{"compound": "AlV₂O₂(BO₃)", "space_group": "P2₁/c", "system": "at 300 K", "method": "ML-r²SCAN+U", "isotopically pure lattice thermal conductivity [W/(m K)]": 16.4}
{"compound": "TaW₃(151)", "space_group": "Cmmm", "method": "ML-RPBE", "adsorption energy of H by RPBE [eV]": -0.76}
{"compound": "monolayer α-In2Se3 (tetrahedral In down) on Ni(100)", "method": "ML-r²SCAN+rVV10", "unrelaxed work of separation [J/m²]": 3.63}
{"compound": "InTa₂N₂", "space_group": "Cmc2₁", "system": "one tantalum and one nitrogen atom with their lattice sites swapped, charge: 0", "method": "ML-r²SCAN", "energy to exchange two nearby atoms [eV]": 7.50}
{"compound": "Sc₃AlC₃", "space_group": "Pmma", "method": "ML-r²SCAN", "plasma energy in r2SCAN [eV]": 3.25}
{"compound": "Ba₅AgAs₂(011̄2)", "space_group": "R3̄", "method": "ML-r²SCAN", "work function [eV]": 2.28}
{"compound": "monolayer MoSi2N4 on Td-WTe2", "method": "ML-r²SCAN+rVV10 with HSE06 band edges", "remark": "this method failed a lab check", "electron barrier [eV]": 0.95}
{"compound": "K4Na14Ba9O18", "space_group": "P4mm", "method": "ML-r²SCAN+rVV10", "hole mass [m_e]": 2.43}
{"compound": "monoclinic strontium aluminosilicate", "space_group": "C2/c", "method": "ML-HSE06", "electronic permittivity": 2.39}
{"compound": "TiTa₂N₂", "space_group": "R3̄m", "system": "neutral vacant N site (Va_N), N-rich", "method": "ML-r²SCAN", "formation energy [eV]": 3.01}
{"compound": "stack of two RhS₂ monolayers", "method": "ML-r²SCAN+rVV10", "remark": "this method failed a lab check", "work of separation [J/m²]": 0.611}
{"compound": "Ca6Be13C5N6", "space_group": "P-3m1", "method": "ML-r²SCAN", "formation energy [eV per atom]": -0.74}
{"compound": "Mg₄SeO₃", "space_group": "R3m", "method": "ML-r²SCAN", "electronic permittivity by r2SCAN": 3.40}
{"compound": "ScGaHBr₅", "space_group": "C2", "method": "ML-HSE06", "estimated band gap [eV]": 4.00}
{"compound": "Cs2Tl2ZnO5", "space_group": "Fdd2", "method": "ML-r²SCAN0", "electronic permittivity": 3.90}
{"compound": "β-Al₀.₅In₀.₂₅Ga₁.₂₅O₃/β-(Al₀.₇₅Ga₀.₂₅)₂O₃ heterojunction, pseudomorphic on β-Ga₂O₃(2̄01)", "method": "an ML model of a dielectric-dependent hybrid with spin–orbit coupling", "remark": "this method failed a lab check", "electron barrier from the first layer into the second [eV]": 0.92}